Estimated by a model fitted to DFT

| formula | functional | remark | result |
|---|---|---|---|
| P6/mmm TiB2(10-11) on Pbcn FeAl3Si2(110) | ML-predicted r2SCAN+rVV10 | - | work of separation (WoS) 3.19 J/m^2 |
| hexagonal Ta4AlC3 (0001)/cubic Ge (100) stack | ML-predicted r2SCAN+rVV10 | this method failed a lab check: work of separation | work of separation (WoS) 3.1 J/m^2 |
| hexagonal NbSi2 (0001)/cubic FeRh (110) stack | ML-predicted r2SCAN+rVV10 | - | work of separation (WoS) 4.1 J/m^2 |
| Nb (110) on MoSi-terminated Mo3Si (001) | ML-predicted r2SCAN+rVV10 | this method has passed no lab check, and failed one on pairs that react | interfacial cleavage energy 4.51 J/m^2 |
| orthorhombic K2PtS2 (011)/cubic LaN (100) stack | ML-predicted r2SCAN+rVV10 | - | work of separation (WoS) 0.49 J/m^2 |
| Pm-3m HfRu(110) on Im-3m Nb(100) | ML-predicted r2SCAN+rVV10 | - | work of separation (WoS) 4.08 J/m^2 |
| NaCl-type InTe (111)/high-temperature hexagonal BaAl2O4 (0001) stack | ML-predicted r2SCAN+rVV10 | this method failed a lab check: work of separation | work of separation (WoS) 0.71 J/m^2 |
| hexagonal C (0001)/corundum-type Mg4Nb2O9 (0001) stack | ML-predicted r2SCAN+rVV10 | this method failed a lab check: work of separation | work of separation (WoS) 0.2 J/m^2 |